Predictions of a model fitted to DFT for known or invented materials.

Compound  Symmetry  System  Theory  Remark  Result
ordered Hf₀.₈₇₅Zr₀.₁₂₅O₂  P1̄, triclinic  Pb at the Zr position, defect formation energy minimized over growth conditions  ML-r2SCAN with HSE06 band edges  further charges may be stable  defect formation energy with E_F halfway between the VBM and CBM 0.98 eV
Be2 Se3 Zn1  Cc, monoclinic  Al at the Be position  an ML model of the study of a defect (r2SCAN, against HSE06's band edges, with one trapped carrier's self-interaction removed)  further charges may be stable  defect formation energy E_f (E_F at midgap, most favorable chemical potentials) 0.28 eV